Values estimated by a neural network (not calculations):

SiTe2(01-11) [P-3m1]/ScBO3(10-14) [R-3c] Schottky contact, lattice match 2 by ML-r2SCAN+rVV10 with HSE06 band edges (remark: this method failed a lab check) -> electron barrier 2.7 eV
Fd-3m LaRh2(111) on P-31m BaSb2S6(11-20) by ML-r2SCAN+rVV10 with HSE06 band edges (remark: this method failed a lab check) -> electron barrier 0.3 eV
Au(110) [Fm-3m]/Sr3Ti2O7(001) [I4/mmm] Schottky contact by ML-r2SCAN+rVV10 with HSE06 band edges (remark: this method failed a lab check) -> electron barrier 1.3 eV
LaB6(111) [Pm-3m]/CaMg2As2(10-11) [P-3m1] Schottky contact, lattice match 2 by ML-r2SCAN+rVV10 with HSE06 band edges (remark: this method failed a lab check) -> electron barrier 1.1 eV
Al(111) [Fm-3m]/GeS(100) [Pnma] Schottky contact by ML-r2SCAN+rVV10 with HSE06 band edges (remark: this method failed a lab check) -> electron barrier 0.8 eV
Pm-3m NiAl(110) on P-3m1 PtS2(0001) by ML-r2SCAN+rVV10 with HSE06 band edges (remark: this method failed a lab check) -> electron barrier 0.6 eV
ScS(100) [Fm-3m]/ZnPtF6(01-12) [R-3] Schottky contact by ML-r2SCAN+rVV10 with HSE06 band edges (remark: this method failed a lab check) -> electron barrier 1.0 eV
W(111) [Im-3m]/MgSe(100) [Fm-3m] Schottky contact by ML-r2SCAN+rVV10 with HSE06 band edges (remark: this method failed a lab check) -> electron barrier 0.3 eV
LaNi2(110) [Fd-3m]/Ca3BiN(110) [Pm-3m] Schottky contact by ML-r2SCAN+rVV10 with HSE06 band edges (remark: this method failed a lab check) -> electron barrier 0.4 eV
IrO2(100) [P4_2/mnm]/PbS(100) [Fm-3m] Schottky contact by ML-r2SCAN+rVV10 with HSE06 band edges (remark: this method failed a lab check) -> electron barrier 0.2 eV
Sr(10-11) [P6_3/mmc]/SrSnO3(001) [Pnma] Schottky contact by ML-r2SCAN+rVV10 with HSE06 band edges (remark: this method failed a lab check) -> electron barrier -0.3 eV
Pd(110) [Fm-3m]/CaO2(001) [I4/mmm] Schottky contact by ML-r2SCAN+rVV10 with HSE06 band edges (remark: this method failed a lab check) -> electron barrier 3.4 eV
TaNi3(010) [Pmmn]/HfO2(10-1) [P2_1/c] Schottky contact by ML-r2SCAN+rVV10 with HSE06 band edges (remark: this method failed a lab check) -> electron barrier 1.8 eV
NbIr3(110) [Pm-3m]/Ag2O(110) [Pn-3m] Schottky contact by ML-r2SCAN+rVV10 with HSE06 band edges (remark: this method failed a lab check) -> electron barrier 0.0 eV
Na(110) [Im-3m]/Ag2O3(010) [Fdd2] Schottky contact by ML-r2SCAN+rVV10 with HSE06 band edges (remark: this method failed a lab check) -> electron barrier 0.2 eV
HfSiS(001) [P4/nmm]/PbTiO3(100) [P4mm] Schottky contact by ML-r2SCAN+rVV10 with HSE06 band edges (remark: this method failed a lab check) -> electron barrier 1.7 eV
P-6m2 WC(10-10) on P41212 SiO2(001) by ML-r2SCAN+rVV10 with HSE06 band edges (remark: this method failed a lab check) -> electron barrier 3.6 eV
ScS(100) [Fm-3m]/ScAlO3(100) [Pnma] Schottky contact by ML-r2SCAN+rVV10 with HSE06 band edges (remark: this method failed a lab check) -> electron barrier 1.7 eV
MoC(11-20) [P-6m2]/Pr2O2Te(103) [I4/mmm] Schottky contact by ML-r2SCAN+rVV10 with HSE06 band edges (remark: this method failed a lab check; 4f levels left out) -> electron barrier 0.9 eV
Cu3Au(110) [Pm-3m]/TmN(100) [Fm-3m] Schottky contact by ML-r2SCAN+rVV10 with HSE06 band edges (remark: this method failed a lab check; 4f levels left out) -> electron barrier -0.1 eV
Ag(100) [Fm-3m]/LaCuOSe(101) [P4/nmm] Schottky contact, lattice match 3 by ML-r2SCAN+rVV10 with HSE06 band edges (remark: this method failed a lab check) -> electron barrier 1.6 eV
SrNbO3(100) [Pnma]/RbSmO2(0001) [R-3m] Schottky contact by ML-r2SCAN+rVV10 with HSE06 band edges (remark: this method failed a lab check; 4f levels left out) -> electron barrier 4.2 eV
P63/mmc Ti3Al(10-10) on Fm-3m SrSe(100) by ML-r2SCAN+rVV10 with HSE06 band edges (remark: this method failed a lab check) -> electron barrier 0.3 eV
CrB4(100) [Pnnm]/MoS2(0001) [P6_3/mmc] Schottky contact by ML-r2SCAN+rVV10 with HSE06 band edges (remark: this method failed a lab check) -> electron barrier 0.6 eV